compound	symmetry	method	formation energy [eV/atom]
orthorhombic SrEu3H4	Pbcn	ML-r2SCAN	-0.53
monoclinic Bi5O7I	P21/c	ML-r2SCAN+rVV10	-1.31
cubic NaBaTiSbO6	F-43m	ML-HSE06	-2.38
monoclinic Pu(OH)2Br	P21/m	ML-r2SCAN	-2.05
triclinic C7H10CoV2O11	P-1	ML-r2SCAN+U+rVV10	-1.02
monoclinic Sr3Sc2As4	C2/c	ML-r2SCAN	-1.37
monoclinic Ra8Br4O17	Cm	ML-r2SCAN	-1.72
tetragonal strontium carbide (SrC2)	P42/mnm	ML-r2SCAN	-0.03
tetragonal Rb2SnS2Se	I4/mcm	ML-r2SCAN+rVV10	-1.10
trigonal TlCrIrO6	P312	ML-r2SCAN	-1.22
BaCe2Se4	Pnma	ML-r2SCAN+rVV10	-2.31
monoclinic AgMgIn2Te4	C2/m	ML-r2SCAN+rVV10	-0.45
tetragonal Fe4Ni3Ir	P4/mmm	ML-r2SCAN	-0.09
monoclinic Zn2NiV3O8	C2/m	ML-r2SCAN+U	-2.15
LaCoNi2Ga4	R-3m	ML-r2SCAN	-0.44
cubic CsRh5S8	P213	ML-r2SCANh	-0.74
tetragonal Na6Ta2Ga3OsC12	P4/mmm	ML-r2SCAN	0.05
Ga10Te3Pd5Se2	I4/mmm	ML-r2SCAN	-0.42
orthorhombic BaIn4O7	Pnma	ML-r2SCAN	-1.98
trigonal K2Na3B3	P-3m1	ML-r2SCAN	-0.03
Y6Ga2C	Fm-3m	ML-r2SCAN	-0.48
triclinic Ca4Fe2Au5	P-1	ML-r2SCAN	-0.52
tetragonal NaFe4Ge2	P42/mnm	ML-r2SCAN	0.02
K3Pd2H4	Cmcm	ML-r2SCAN	-0.27
monoclinic Cu2BeAsS4	Pm	ML-r2SCAN	-0.43
monoclinic PaOBrCl	Pm	ML-r2SCAN+rVV10	-2.76
rhombohedral Co3TaO6	R3	ML-r2SCAN+U	-1.89
monoclinic Nb2Ni3Te3H2N2	Pc	ML-r2SCAN	-0.48
hexagonal Rh2SeSF2	P63mc	ML-r2SCAN	-1.13
cubic La9GaSn5Pt3	Fm-3m	ML-r2SCAN	-0.97
LaTi21Al23Zn14Ir2	I4mm	ML-r2SCAN	-0.45
orthorhombic La3Pu3Al7Co3	Pnma	ML-r2SCAN	-0.38